Surrogate-model predictions

compound; method; separation work [J/m2]
hexagonal Ho (10-11) grown on orthorhombic Cr3C2 (001); ML-predicted r²SCAN+rVV10; 3.7